Estimated by a model fitted to DFT

| Formula | Theory | Work of separation [J/m²] |
|---|---|---|
| Ru2Si(100) [Pnma] on top of ZrGe(001) [Pnma] | ML-r2SCAN+rVV10 | 4.64 |
| P-3m1 Ta2C(01-11) on I4/mmm Gd2BiO2(001) | ML-r2SCAN+rVV10 | 2.67 |